Estimates, from a fitted model

Each compound, then its ML-estimated Debye temperature [kelvins]
aluminum molybdenum oxide AlMo4O8 (F-43m): 508
intermetallic Ca0.8Yb0.2HgPb: 144
intermetallic Mo2Na (Fd-3m): 306
intermetallic Ti1.57Ni0.43: 353
intermetallic SrEu: 127
La2.9Nd0.1Ni2B2N2.9: 327
sodium cobalt antimonide NaCo2Sb2: 223
Pt0.79Ru0.21: 284